| Crystal | Space group | System | Functional | Remark | Result |
|---|---|---|---|---|---|
| tetragonal Er2RuGa intermetallic | P4/mmm, no. 123 | - | ML-DFT (r2SCAN) | - | shear elastic modulus 50 GPa |
| CaSn(BO3)2 | P-1 | - | ML-DFT (r2SCAN) | without LO-TO splitting | ω_max(Γ) 1302 cm-1 |
| rhombohedral magnesium vanadium oxide MgVO2 | R-3m, no. 166 | - | ML-r2SCANh | - | static k value 9 |
| monoclinic ScAl3N4(010) [wurtzite (11-20)] grown on hexagonal GaN(10-10) | - | - | ML-r2SCAN+rVV10 with HSE06 band edges | - | valence-band edge of ScAl3N4 above that of GaN -0.6 eV |
| YSi3N5 | P212121 | S on N's site | ML-hybrid DFT (HSE06) | further charges may be stable | (0/1-) thermodynamic transition level above the valence band edge 4.3 eV |
| Cs6Pb5GaCl18 | P-1 | (014) surface | ML-r2SCAN+rVV10 | - | surface formation energy 0.2 J/m^2 |
| ML Bi2Se3 in contact with Os(10-10) | - | - | ML-r2SCAN+rVV10 with HSE06 band edges | this method failed a lab check | φBn -0.4 eV |
| tetragonal silver aluminum disulfide | I-42d, no. 122 | vacancy-mediated silver self-diffusion, ion charge: 1, path: the easiest | ML-HSE06 on a learned potential's paths | - | E_mig 0.5 eV |
| LaSi/Ge(110) Schottky contact | - | - | ML-r2SCAN with HSE06 band edges | this method failed a lab check | φBn 0.6 eV |
| BiSb3Te6 | R-3m | - | ML-DFT (r2SCAN) | - | bulk elastic modulus 22 GPa |
| rhombohedral strontium aluminum zinc germanide Sr4Al3ZnGe8 | R-3m, no. 166 | neutral missing aluminum atom, Al-rich | ML-DFT (r2SCAN) | - | energy of formation 1.2 eV |
| CaMg7Co14Ni2Sn8 | Amm2 | - | ML-DFT (r2SCAN) | - | heat of formation -0.1 eV per atom |
| Mn2Pd4Cu3 | C2/m | - | ML-DFT (r2SCAN) | - | Drude plasma frequency 4.2 eV |
| rhombohedral KErTe2(10-14) on an orthorhombic LaYO3(100) substrate | - | - | ML-r2SCAN+rVV10 | this method failed a lab check | interface separation energy 0.9 J/m^2 |
| tetragonal Te3Al | I4/mcm, no. 140 | single Al ↔ Te site swap, charge: 0 | ML-DFT (r2SCAN) | - | formation energy of a close antisite pair 2.2 eV |
| InSb–In0.5Al0.5As0.5Sb0.5 heterointerface (substrate: In0.8125Al0.1875Sb(001)) | - | - | ML-HSE06 + SOC | this method failed a lab check | valence-band edge of InSb above that of In0.5Al0.5As0.5Sb0.5 0.2 eV |
| HgZnSe2 | Pna21 | As on Se's site | ML-r2SCAN+rVV10 with HSE06 band edges | further charges may be stable | (0/1-) thermodynamic transition level above the valence band edge 0.3 eV |
| tetragonal Ti3Mo5Rh2 intermetallic | P4/mmm, no. 123 | (100) surface plane | ML-DFT (r2SCAN) | - | WF 4.1 eV |
| monoclinic V2O9Se2 | P2_1/c, no. 14 | tungsten replacing vanadium | ML-r2SCAN+rVV10 with HSE06 band edges | further charges may be stable | (0/1-) thermodynamic transition level above the valence band edge 3.2 eV |
| a-SiO2/a-HfO2 heterostructure with a ternary oxide interlayer of 75 cation% Mo and 25 cation% Zr | - | - | ML-DFT (r2SCAN) | a learned potential made the glass; this method failed a lab check; the HfO2 is largely crystalline | threshold-voltage change (ΔVTH) -0.21 V |
| monoclinic gold antimonide AuSb4 | P2_1/c, no. 14 | single Au ↔ Sb site swap, charge: 0 | ML-r2SCAN+rVV10 | - | formation energy of a close antisite pair 1.1 eV |
| melt-quenched amorphous Ge30Se6Si34Te30 | - | - | ML-r2SCAN with HSE06's shift | a learned potential made the glass; this method failed a lab check | estimated E_Tauc 0.7 eV |
| rhombohedral magnesium cobalt tin germanide Mg4Co8Sn7Ge | R-3m, no. 166 | - | ML-DFT-PBEsol | - | shear elastic modulus 54 GPa |
| CuAu(101)/CeO2(110) interface | - | - | ML-r2SCAN+rVV10 | this method failed a lab check | work of interfacial separation per unit area 1.0 J/m^2 |